# Properties predicted by machine learning (not calculations)

[ML-DFT-r2SCAN] Ba-Mg-Ag-Au compound Ba₂Mg₃AgAu₄ (#115), Ag and Au on each other's sites, charge: 0: energy to exchange two nearby atoms = -0.12 eV
[ML-DFT-r2SCAN] HgCu₂PS₄ (#31), Cu and Hg on each other's sites, charge: 0: energy to exchange two nearby atoms = 0.27 eV
[ML-r2SCAN+U] PbSr₄SiO₈ (#65), Pb and Si on each other's sites, charge: 0: energy to exchange two nearby atoms = 1.24 eV
[ML-DFT-r2SCAN] NbTiCP (#164), Ti and C on each other's sites, charge: 0: energy to exchange two nearby atoms = 7.90 eV
[ML-DFT-r2SCAN] Cu₉Y₁₂Si₅Sb₃S₄₀ (#19), Sb and Cu on each other's sites, charge: 0: energy to exchange two nearby atoms = 1.81 eV
[ML-DFT-r2SCAN] Ti-Mn-Fe compound Ti₂Mn₃Fe (#166), Fe and Mn on each other's sites, charge: 0: energy to exchange two nearby atoms = -0.14 eV
[ML-r2SCAN+rVV10] Ga₃Rb₃Te₄Se₂ (#5), Rb and Ga on each other's sites, charge: 0: energy to exchange two nearby atoms = 2.76 eV
[ML-DFT-r2SCAN] La-Pt compound LaPt₅ (#191), Pt and La on each other's sites, charge: 0: energy to exchange two nearby atoms = 5.36 eV
[ML-DFT-r2SCAN] yttrium aluminum germanide (Y₄AlGe₈) (#25), Al and Y on each other's sites, charge: 0: energy to exchange two nearby atoms = 1.90 eV
[ML-DFT-r2SCAN] iron zinc carbide (Fe₃ZnC) (#63), Zn and C on each other's sites, charge: 0: energy to exchange two nearby atoms = 2.22 eV
[ML-DFT-r2SCAN] Ga-Rh compound GaRh (#62), Rh and Ga on each other's sites, charge: 0: energy to exchange two nearby atoms = 2.33 eV
[ML-DFT-r2SCAN] Hf-Sc-Cu compound HfScCu₂ (#65), Cu and Sc on each other's sites, charge: 0: energy to exchange two nearby atoms = 1.63 eV
[ML-DFT-r2SCAN] BeY₃Rb₂Si₃F₂₅ (#62), F and Be on each other's sites, charge: 0: energy to exchange two nearby atoms = 4.70 eV
[ML-r2SCAN+rVV10] lithium niobium sulfide (Li₃NbS₄) (#217), Nb and Li on each other's sites, charge: 0: energy to exchange two nearby atoms = 2.59 eV
[ML-DFT-r2SCAN] BiGaO3 (C2/c), Ga and Bi on each other's sites, charge: 0: energy to exchange two nearby atoms = 2.69 eV
[ML-r2SCAN+rVV10] lead selenide (PbSe₂) (#140), Pb and Se on each other's sites, charge: 0: energy to exchange two nearby atoms = 2.17 eV
[ML-DFT-r2SCAN] Pt-Bi compound PtBi₂ (#205), Pt and Bi on each other's sites, charge: 0: energy to exchange two nearby atoms = 3.27 eV
[ML-DFT-r2SCAN] Cr-Ir compound CrIr (#123), Ir and Cr on each other's sites, charge: 0: energy to exchange two nearby atoms = 1.20 eV
[ML-DFT-r2SCAN] TaW2Si (P4/nmm), W and Ta on each other's sites, charge: 0: energy to exchange two nearby atoms = -0.13 eV
[ML-DFT-r2SCAN] Zn₂SiO₅ (#44), Si and Zn on each other's sites, charge: 0: energy to exchange two nearby atoms = 2.46 eV
[ML-DFT-r2SCAN] InNiTePdAu₂ (#82), Ni and Au on each other's sites, charge: 0: energy to exchange two nearby atoms = 0.18 eV
[ML-DFT-r2SCAN] Y-Zr-Al-Sn compound Y₃₅Zr₅Al₈Sn₁₆ (#2), Al and Sn on each other's sites, charge: 0: energy to exchange two nearby atoms = 0.24 eV
[ML-DFT-r2SCAN] Zr₅CN₄ (#166), C and N on each other's sites, charge: 0: energy to exchange two nearby atoms = -0.09 eV
[ML-r2SCAN+rVV10] Na3Pm2ErTe6 (C2/m), Er and Pm on each other's sites, charge: 0: energy to exchange two nearby atoms = -0.04 eV
[ML-DFT-r2SCAN] rhodium niobium oxide (RhNbO₄) (#4), Rh and Nb on each other's sites, charge: 0: energy to exchange two nearby atoms = 0.37 eV
[ML-r2SCAN+U] strontium cobalt tungsten oxide (Sr₃Co₂WO₉) (#12), Sr and Co on each other's sites, charge: 0: energy to exchange two nearby atoms = 3.81 eV
[ML-DFT-r2SCAN] Mg-V-Zn-Ni compound MgV₂ZnNi₂ (#162), Ni and V on each other's sites, charge: 0: energy to exchange two nearby atoms = 0.55 eV
[ML-DFT-r2SCAN] Pb₂AsSe (#166), As and Pb on each other's sites, charge: 0: energy to exchange two nearby atoms = 1.13 eV
[ML-DFT-r2SCAN] AlScCO (#156), Sc and Al on each other's sites, charge: 0: energy to exchange two nearby atoms = 1.89 eV
[ML-DFT-r2SCAN] Mg-In-Co-Ag compound Mg₂InCo₃Ag₆ (#5), In and Ag on each other's sites, charge: 0: energy to exchange two nearby atoms = -0.03 eV
[ML-DFT-r2SCAN] Fe₃B₈W₂₁ (#12), B and W on each other's sites, charge: 0: energy to exchange two nearby atoms = 4.72 eV
[ML-DFT-r2SCAN] calcium thorium nitride (Ca₃ThN₃) (#221), Th and Ca on each other's sites, charge: 0: energy to exchange two nearby atoms = 0.24 eV